Approximate values: calculated results with some random noise added.

The approximate DFT-r2SCAN prediction for the ΔE (substituting for Ge in Ge atomic layer 2, relative to the main interface site) of Ge on (001) Si with In substitution for either Ge or Si at the interface (2D concentration of 1.69×10¹⁴ atoms per cm²) is about -0.08 eV.
Using approximate DFT-HSE06, we find that the Eb (neutral pair from neutral constituents, positive means attraction) for N on O's site next to a vacancy of Zn in InGaZnO4 (P2/m, an ordered alloy) (remark: the host may rearrange around N_O–v_Zn(0); N_O–v_Zn can rearrange into a lower defect; the host may rearrange around v_Zn(0)) is 1.9 eV.
Using approximate DFT-r2SCAN, we find that the Eb ((Li_Zn–V_Zn)³⁻ from Li_Zn⁻ + V_Zn²⁻, positive means attraction) for a Li–vacancy defect pair (Li_Zn–V_Zn) in zinc-blende SeZn (#216) (remark: Li_Zn–v_Zn can rearrange into a lower defect) is about -0.98 eV.
This section concerns I41/a HfGeO4(112) on R-3m KTbS2(0001) (remark: 4f levels left out), whose ΔEc (HfGeO4 relative to KTbS2) in approximate r2SCAN+rVV10 with HSE06 band edges is about -0.4 eV.
This section concerns vacancy-mediated Ca diffusion on the Al sublattice in monoclinic Al2O3 (#12, θ-phase, q = -4) (remark: r2SCAN's barrier changed by +0.33 eV from the smaller supercell to the larger, so it may not be converged in the cell's size), whose migration barrier ΔEm in all three dimensions (upper limit) in approximate DFT-r2SCAN is 3.38 eV.
In approximate DFT-HSE06, the Eb (p-type limit, EF = Ev, positive means attraction) associated with a Mg–vacancy defect pair (Mg_Zn–V_Zn) in monoclinic GaInO4Zn (#10, ordered alloy) (remark: the host may rearrange around Mg_Zn–v_Zn(+1); a lower state of Mg_Zn–v_Zn(+1) may be missing; the host may rearrange around v_Zn(+1); a lower state of v_Zn(+1) may be missing) is -0.1 eV.
The Eb (neutral pair from neutral constituents, positive means attraction) obtained with approximate DFT-HSE06 for an Al–Cr defect pair (Al_Si–Cr_i) in diamond cubic Si (#227) is about 1.7 eV.
In the approximate DFT-HSE06 description of C on the O site in hexagonal La2O3 (remark: the host may rearrange around C_O(+4)), the metastable transition level ε(4+/3+) measured from the VBM is about 2.8 eV.
If you need the W_sep for I4/mmm Bi2O2Se(112) on P63/mmc WSe2(0001), approximate r2SCAN+rVV10 gives about 0.2 J m-2.
Using approximate r2SCAN with HSE06 band edges, we find that the Ec − EF at the interface for Zr on ZnO(10-10) (remark: this method failed its lab check) is -0.67 eV.
For crystalline VN/HfO2, with 4.5 O/nm² at the interface (remark: a learned potential made the glass), the rigid work of separation at the approximate DFT-r2SCAN level of theory is 3.6 J m-2.
The approximate DFT-HSE06 functional places the transition level ε(3−/4−) measured from the VBM for a Mg–Mg defect pair (Mg_Si–Mg_Si) in 4H-CSi (remark: Mg_Si–Mg_Si(-4) may not be converged; Mg_Si–Mg_Si can rearrange into a lower defect) at 2.9 eV.
We consider a ScRe2/Si (100) Schottky contact (remark: this method failed its lab check), for which the approximate r2SCAN with HSE06 band edges Ec − EF at the interface is about 0.55 eV.
For a system consisting of Ca/SiO2 (remark: a learned potential made the glass; doubtful), the approximate r2SCAN with HSE06 band edges EF − Ev at the interface is 5.84 eV.
Approximate DFT-r2SCAN | Pb in place of Ge or Si at the interface of Si0.5Ge0.5 on Ge(001) (1.55×10¹⁴ per cm²) (remark: the alloy is an ordered stand-in) | change in the band offsets of Si0.5Ge0.5 relative to Ge | -0.03 eV
This section concerns substitutional Zn on Ge or Si sites at the Si0.75Ge0.25/Si(110) interface (2D concentration of 1.19×10¹⁴ atoms per cm²) (remark: the alloy is an ordered stand-in), whose segregation energy E_seg from the Si0.75Ge0.25 interior in approximate DFT-r2SCAN is -0.03 eV.
